Predictions of a model fitted to DFT for possibly hypothetical materials (not simulated directly):

* rubidium tetrabromoaurate (RbAuBr4) [P21/c], neutral vacancy on the Br sublattice, Br-rich: ML-r2SCAN+rVV10 defect formation energy 1.17 eV
* amorphous Al27.7Ga14.3O48.2N9.9: ML-r2SCAN (remark: a learned potential made the glass) predicted energy gap including band tails 2.96 eV
* AlRuLu2(331) slab [Fm-3m]: ML-r2SCAN surface energy σ 1.47 J/m2
* GaSe monolayer supported on Mo(100): ML-r2SCAN+rVV10 with HSE06 band edges (remark: this method failed a lab check) Schottky barrier Φn 1.61 eV
* ZrCrO4 [P2/c]: ML-HSE06 electronic contribution to the dielectric constant 5.94
* CeSi2H9N [I4/m]: ML-r2SCAN+rVV10 hole mass 2.55 mₑ
* amorphous Ga-Zn-Ge-O (cation ratio Ga:Zn:Ge = 47:41:12): ML-r2SCAN+rVV10 (remark: a learned potential made the glass) density 5.19 g/cm3
* MnAlGaCuAgRh2 [P-1], Rh migration by the interstitial mechanism, path: the easiest: ML-r2SCAN on a learned potential's paths E_mig 0.68 eV
* Ir(111) on zinc blende-type SiC(110): ML-r2SCAN+rVV10 with HSE06 band edges Schottky barrier Φn 0.90 eV
* PdIr9AlSc [Ama2]: ML-r2SCAN Drude plasma energy ħΩ_p 3.68 eV
* BiAgLaSb(110) slab [P4/nmm]: ML-r2SCAN+rVV10 vacuum work function 3.93 eV
* PtLa2Se4 [C2/c]: ML-r2SCAN0 electronic contribution to the dielectric constant 8.5